Values estimated by a neural network for real and hypothetical materials (not simulated directly)

With ML-r2SCAN, we obtain for SmBr₂F in R3m (remark: without LO-TO splitting) an ω_max(Γ) of 347 1/cm. With ML-r2SCAN+rVV10, we obtain for Na2ZnSe2 in Ibam an effective mass of holes of 1.3 m_e. With ML-r2SCAN, we obtain for the (110) surface of As2O5 in C2/c (from the bulk band edges) an ionisation energy of 8.4 eV. With ML-r2SCAN, we obtain for NaCrP2O7 in C2 (at 300 K) an isotopically pure lattice thermal conductivity of 2.5 W/mK. With ML-r2SCAN+rVV10, we obtain for Cs₃BaY₃Mn₃S₁₂ in P-1 an estimated energy band gap of 0.1 eV. With ML-r2SCAN, we obtain for melt-quenched amorphous ZnSiWOx (Zn:Si:W = 53:26:21) (remark: a learned potential made the glass) a static k value of 9. Calculations on a (110) slab of Zr₄Fe₂In₅ in P2/m with ML-r2SCAN yield a specific surface energy of 1.3 J/m2. With ML-r2SCAN, we obtain for Mg2InSbO6 in R3 an estimated energy band gap of 3.1 eV. Calculations on Na₆SnO₅ in I4mm with ML-r2SCAN+U (remark: without LO-TO splitting) yield an ω_max(Γ) of 595 1/cm. Calculations on LiSrCu₄V₃O₁₃ in P-1 with ML-r2SCAN+U yield an estimated energy band gap of 1.9 eV. With ML-HSE06, we obtain for Sr3W2O9 in C2/c (remark: without LO-TO splitting) an ω_max(Γ) of 926 1/cm. With ML-r2SCAN, we obtain for Mg₉Sn₃Mo₂S₆N₂₀ in P1 a heat of formation of -0.6 eV atom⁻¹. With ML-r2SCAN, we obtain for melt-quenched amorphous Si-La-Zr-O-N (cation ratio Si:La:Zr = 49:38:13, N/(N+O) = 0.2) (remark: a learned potential made the glass) a static k value of 16. Calculations on melt-quenched amorphous In–Zr–Ge–Se (10 at.% In, 8 at.% Zr, 38 at.% Ge and 44 at.% Se) with ML-r2SCAN with HSE06's shift (remark: a learned potential made the glass; this method failed a lab check) yield an estimated Eg (Tauc) of 0.8 eV. Calculations on molybdenum mononitride in P3m1 with ML-r2SCAN yield a resistivity ρ at 300 K of 28 μΩ cm. Calculations on MgBeS₂ in Cm with ML-r2SCAN (remark: without LO-TO splitting) yield an ω_max(Γ) of 541 1/cm. With ML-BEEF-vdW, on RPBE's structures, we obtain for a (010) slab of Al₂Cu₂ZrTe₄ in C222 a N adsorption energy (BEEF-vdW) of 0.3 eV. With ML-r2SCAN with HSE06 band edges, we obtain for interstitial Na in chalcopyrite BeGeP₂ (in the growth that favours it most) (remark: further charges may be stable) a defect formation energy E^f for a mid-gap Fermi level of 2.4 eV. Calculations on La₂CoSb₃ in P-1 with ML-r2SCAN+rVV10 yield a plasma frequency of 1.8 eV. With ML-r2SCAN+U+rVV10, we obtain for a (100) slab of Cu(BrO₃)₂ in Pbca a specific surface energy of 0.3 J/m2. With ML-r2SCAN+rVV10, we obtain for YbBiH₆ in C2 a heat of formation of -0.2 eV atom⁻¹. Calculations on a (001) slab of Cs₂SrAl₄Si₄ in I4/mmm with an ML model of the study of adsorption in HSE06 (starting from r2SCAN's structures) yield a hybrid-DFT (HSE06) adsorption energy for *H of 0.3 eV. Calculations on Ta2W2C3 in C2/m with ML-r2SCAN yield a bulk modulus of 292 GPa. Calculations on an amorphous SiO₂/HfO₂ stack with an oxide layer whose cations are 75% tantalum and 25% strontium with ML-r2SCAN (remark: a learned potential made the glass; this method failed a lab check; the HfO2 is largely crystalline) yield a Vth shift of -0.44 V.